# Neural-network predictions for possibly hypothetical materials

| crystal | space group | functional | estimated band gap [eV] |
|---|---|---|---|
| hexagonal BaGeI$_{4}$ | P6$_{3}$, hexagonal | ML-HSE06 | 3.14 |
| Ag2GeF8 | C2/m | ML-HSE06 | 2.67 |